Surrogate-model predictions

GaAs(111)A (F-43m) grown on SrIn2P2(0001) (P63/mmc)
functional: ML-r²SCAN+rVV10
work of separation W_sep: 1.54 J m-2

ThRh3(111) (Pm-3m) grown on Bi2GeTe4(0001) (R-3m)
functional: ML-r²SCAN+rVV10
remark: this method failed a lab check: work of separation
work of separation W_sep: 1.75 J m-2

Pb2O3(100) (P21/c) grown on AlGaN2(100) (Pmc21) [wurtzite (11-20)]
functional: ML-r²SCAN+rVV10
work of separation W_sep: 1.3 J m-2

YSi2(101) (I41/amd) grown on Gd2BiO2(001) (I4/mmm)
functional: ML-r²SCAN+rVV10
work of separation W_sep: 1.95 J m-2

Ir3Ge7(110) (Im-3m) grown on Co(100) (Fm-3m)
functional: ML-r²SCAN+rVV10
work of separation W_sep: 3.38 J m-2

Fm-3m ZrN(100) on C2/m Sc2Si2O7(010)
functional: ML-r²SCAN+rVV10
remark: this method failed a lab check: work of separation
work of separation W_sep: 1.68 J m-2

Ti6Ge5(011) (Ibam) grown on Au(110) (Fm-3m)
functional: ML-r²SCAN+rVV10
work of separation W_sep: 3.35 J m-2

Ir(111) on B-ended YB2(0001) (aluminium diboride structure)
functional: ML-r²SCAN+rVV10
remark: this method has passed no lab check, and failed one on pairs that react
work of separation W_sep: 5.51 J m-2